At the ML-r2SCAN level, Al72AsO72N23 (P3m1) shows an estimated gap slope with log volume of -6.44 eV.